At the ML-r2SCAN level, the (010) surface of RbLaW2O8 (C2/m) (from the bulk band edges) shows an ionization potential of 5.41 eV.